Estimated by a model fitted to DFT

According to ML-predicted HSE06, the Li_In-V_In complex in cubic In2O3 has a binding energy (positive if they attract) (Li_In(0) + v_In(+1) → Li_In–v_In(+1)) of 1.75 eV.
According to ML-HSE06, a nearest-neighbor pair of Na replacing a Ti atom and Ga on the Ti site in anatase TiO2 has a complex binding energy, Ga_Ti(-1) + Na_Ti(-3) → Ga_Ti–Na_Ti(-4) of -0.18 eV.
According to surrogate HSE06, substitutional Fe on the Ga sublattice next to an extra, interstitial F atom in β-Ga2O3 has an equilibrium binding energy at the conduction band's bottom of -0.13 eV.
At the estimated HSE06 level, the Ag_Ge-Cu_i pair in SiGe, ordered as zinc blende (the real alloy is random) shows a binding energy (positive if they attract) (Fermi level at the conduction band's bottom) of 0.92 eV.
At the estimated HSE06 level, substitutional Nb on the Ga site next to Mg at a site normally held by Ga in zinc-blende GaAs shows a binding energy (positive if they attract) (Fermi level at mid-gap) of 0.33 eV.
At the ML-estimated HSE06 level, a complex of Ta occupying one Hf site and C on the Hf sublattice at nearest-neighbour separation in m-HfO2 shows a reaction energy gain for C_Hf(+3) + Ta_Hf(+1) → C_Hf–Ta_Hf(+4) of -0.14 eV.
According to ML-HSE06, the nearest-neighbour configuration of Mo occupying one La site and Ca at a site normally held by La in rhombohedral perovskite LaAlO3 has a binding energy (positive if they attract) (Ca_La(-1) + Mo_La(+3) → Ca_La–Mo_La(+2)) of 0.5 eV.
According to estimated HSE06, a complex of Li at a Zr site and Si substituting for Zr in HfZrO4 [Pc] (an ordered alloy) has a binding energy of the pair in charge state +1 of 1.04 eV.
According to ML-HSE06, Mg on W's site next to Ti on W's site in 2H-WS2 [P63/mmc] has a binding energy of the -3 complex of -0.54 eV.
According to estimated HSE06, a single Be interstitial and Fe on the Al sublattice side by side in θ-Al2O3 [C2/m] has a binding energy (Fermi level at the conduction band's bottom) of 0.85 eV.
At the ML-estimated HSE06 level, the Ba-on-Ge substitution immediately neighbouring interstitial F in diamond-cubic Ge [Fd-3m] shows a binding energy in the neutral charge state of 1.44 eV.
At the ML-HSE06 level, a complex of magnesium substituting for carbon and zinc at a carbon site in 3C-SiC shows a binding energy associated with Mg_C(-1) + Zn_C(-1) → Mg_C–Zn_C(-2) of 0.99 eV.
At the ML-HSE06 level, Ca on Ga's site next to interstitial H in InGaZnO4 [P2/m] (an ordered alloy) shows a binding energy (positive if they attract) (Ca_Ga(-1) + H_i(+1) → Ca_Ga–H_i(0)) of 0.74 eV.
At the estimated HSE06 level, the first-neighbour pair formed by one H atom in an interstitial position and Na at an interstitial site in c-BN shows a binding energy for H_i(+1) + Na_i(+1) → H_i–Na_i(+2) of -0.14 eV.
According to ML-predicted HSE06, the Au_C-Se_C complex in diamond has an energy released by the reaction Au_C(-1) + Se_C(0) → Au_C–Se_C(-1) of 5.46 eV.
According to estimated HSE06, Cu on the Hf sublattice paired with Zn at a site normally held by Si at nearest-neighbour distance in hafnon, HfSiO4 has a binding energy of the pair in charge state +1 of 1.04 eV.
At the ML-predicted HSE06 level, the nearest-neighbour configuration of Mg substituting for Ga and the Co_i defect in wurtzite GaN shows a charge-conserving binding energy for Mg_Ga(-1) + Co_i(+2) → Mg_Ga–Co_i(+1) of 1.35 eV.
At the ML-estimated HSE06 level, the F interstitial and As occupying one O site side by side in α-quartz SiO2 [P3221] shows a binding energy (Fermi level at mid-gap) of 1.85 eV.
According to ML-predicted HSE06, the In_Zn-N_i pair in wurtzite ZnO [P63mc] has a charge-neutral pair binding energy of 1.51 eV.
According to ML-predicted HSE06, a single Sc atom replacing Cd and one Y atom in place of a host Cd atom side by side in zinc-blende CdTe has a binding energy with pair and constituents neutral of -0.23 eV.
At the ML-HSE06 level, Si on the Ce site paired with substitutional Ta on the Ce sublattice in ceria (CeO2) [Fm-3m] shows an energy released by the reaction Si_Ce(0) + Ta_Ce(+1) → Si_Ce–Ta_Ce(+1) of 0.46 eV.
According to ML-HSE06, Ge on Si's site next to P on Si's site in β-Si3N4 [P63/m] has a binding energy (positive if they attract) (Ge_Si(-2) + P_Si(-3) → Ge_Si–P_Si(-5)) of -1.52 eV.
According to estimated HSE06, Si on N's site next to Y on Al's site in wurtzite AlN has a fixed-charge binding energy (q = +1) of 0.32 eV.
According to ML-HSE06, Nb on the Sn sublattice with substitutional Be on the Sn site as its nearest neighbour in litharge-type SnO has a binding energy of the neutral pair of 0.49 eV.